tetragonal Cu2 Li1 Nb1 Se4 in No. 111 | ML-r2SCAN | electronic part of the relative permittivity at the r²SCAN level 5.55
Ru host with S solute at T = 550 K | ML-r2SCAN | segregation free energy at grain boundaries (ΔF_seg) -1.68 eV
amorphous Al55Ta41W4 | ML-r2SCAN (remark: a learned potential made the glass) | formation energy relative to the pure elements -0.07 eV/atom
amorphous 63.9Ga2O3·21.3SrO·14.8MgO | ML-r2SCAN (remark: a learned potential made the glass) | estimated bandgap energy with band tails included 3.27 eV
cubic B1 La1 Li1 Pd6 in No. 216 | ML-r2SCAN | bulk modulus K 132 GPa
amorphous Cu85Hf10W5 | ML-r2SCAN (remark: a learned potential made the glass) | formation energy relative to the pure elements 0.07 eV/atom
Pd2Ag2Zn in I4/mmm | ML-r2SCAN | bulk modulus K 135 GPa
trigonal C1 N2 Pb2 Sc4 in No. 164 | ML-rev-vdW-DF2 | estimated band-gap energy 0.00 eV
Ag2Ga2TeSe3 in C2, Mg on Ga's site | ML-r2SCAN+rVV10 with HSE06 band edges (remark: further charges may be stable) | (0/-1) acceptor level above the valence band 0.02 eV
orthorhombic BaB2Se6(001) on a rhombohedral KLaTe2(10-14) substrate | ML-r2SCAN+rVV10 with HSE06 band edges | valence band discontinuity ΔEv (positive if higher in BaB2Se6) -1.03 eV
TiC on c-BN(001) | ML-r2SCAN | interface energy E_int 2.51 J m-2
amorphous 47SiO2·36HfO2·17GeO2 | ML-r2SCAN+rVV10 (remark: a learned potential made the glass) | tensile modulus 77 GPa
tetragonal K2 O12 P4 Sr1 in No. 82, praseodymium dopant on a strontium site | ML-HSE06 (remark: further charges may be stable; 4f levels left out) | (+1/0) donor level above the valence band 6.64 eV
K2Sc2SnS6 in C2/m, (110) surface | ML-r2SCAN+rVV10 | IP 5.32 eV
orthorhombic Bi2 Se6 Te1 in No. 41 | ML-HSE06 | static dielectric constant 39.5
tetragonal Ge1 O4 Ti1 in No. 119 | ML-r2SCAN | conduction-band effective mass 1.16 m₀